Approximate values: calculated results with some random noise added.

At the approximate r2SCAN level, the work per unit area to separate the interface without relaxation for a RuSr/a-Al₂O₃ stack (remark: a learned potential made the glass) is 2.2 J m-2.
As for Al_Ge–Si_Ge in α-quartz GeO₂ (No. 152), the (-/0) level relative to the valence band maximum with approximate r2SCAN comes out at 1.53 eV.
Question: For a film of a-ScO₁.₀₉N₀.₂₇ on SiGe (remark: a learned potential made the glass; this method failed its lab check), what is the valence band discontinuity (barrier for holes) in approximate r2SCAN with hybrid band edges? Answer: about 1.52 eV.
In the case of B in place of Ge or Si at the interface of Si0.75Ge0.25 on Si(110) (0.6×10¹⁴ per cm²) (remark: the alloy is an ordered stand-in), the ΔE_seg (Si₀.₇₅Ge₀.₂₅ bulk → interface) from approximate r2SCAN is 0.1 eV.
The value we adopt for the approximate PBE0 association energy for (Vac_O–Vac_O)•••• formed from Vac_O•• + Vac_O•• (positive = bound) of Vac_O–Vac_O in cubic Y₂O₃ (No. 206) is about -1.2 eV.
The valence-band offset (bottom layer minus the top layer) obtained with approximate r2SCAN+rVV10 with HSE06 band edges for 1L-MoₓW₁₋ₓTe₂ (x = 0.5)/1L-ZrSeS (remark: unreliable, as it has next to no gap; this method failed a lab check: barrier for holes) is about -1.2 eV.
Note that the approximate r2SCAN free energy change per solute atom on segregation from the bulk to grain boundaries for Ti dissolved in Co (hcp) at 600 K is about -0.3 eV.
The short answer is that the approximate r2SCAN (VASP, relaxed) electron Schottky barrier shift ΔφBn for P replacing Ge at site 3 of an amorphous Ti₀.₅₀(Si,Ge)0.50 film in contact with Si₀.₅Ge₀.₅ (sample 4, coordination: 4 Ti, 2 Ge, 1 Si) is -0.09 eV.
Approximate r2SCAN lowest energy found relative to the nearest-neighbour configuration for defects 4.64 Å apart in charge state 0 for F_O–Sr_La in rhombohedral perovskite LaAlO₃: 0.34 eV.
Property: E_seg relative to the bulk; system: the a-Ti₀.₅₀(Si,Ge)0.50/Si₀.₅Ge₀.₅ junction with Si replaced by B at site 9 of the amorphous layer (neighbors: 5 Ti + 1 Si, sample 12); approximate r2SCAN (VASP, relaxed) value: 0.48 eV.
The approximate r2SCAN+rVV10 with HSE06 band edges data give the valence-band offset (film minus the substrate) for α-SrTa₂O₆(100) on a cubic MgSe(100) substrate as about -3.82 eV.
When F as an interstitial at the interface of In0.5Al0.5As on In0.5Ga0.5As(001) (0.72×10¹⁴ per cm²) is treated with approximate r2SCAN, the ΔE_seg (In₀.₅Ga₀.₅As bulk → interface) is -0.61 eV.
Here the (-/0) level's depth below the conduction band minimum for S_O–Vac_O in quartz (SiO₂) (No. 154) is given by approximate HSE06 as 0.22 eV.
Our approximate HSE06 estimate of the (+/2+) level's depth below the conduction band minimum for Hf_Al–Hf_Al in sapphire (Al₂O₃) is 3.22 eV.
With exchange and correlation described by approximate PBE0, the (0/+) level relative to the valence band maximum for Sc on Hf's site next to Si on Hf's site in HfZrO4 (Pc, an ordered alloy) (remark: the host may rearrange around Sc_Hf–Si_Hf(+1)) is 0.8 eV.
Going by approximate r2SCAN, the (2-/-) level relative to the valence band maximum for C_As–Vac_As in cubic BAs (No. 216) (remark: C_As–v_As(-1) can rearrange into a lower defect; C_As–v_As(-2) can rearrange into a lower defect; at or just beyond a band edge in HSE06) should be 0.93 eV.
The approximate HSE06 number for the solute partitioning energy from silicon into Si₀.₅Ge₀.₅ of the Si₀.₅Ge₀.₅/Si(111) heterostructure with an interfacial Ge or Si atom replaced by Te (1.95×10¹⁴ cm⁻²) (remark: the alloy is an ordered stand-in) is 0.1 eV.
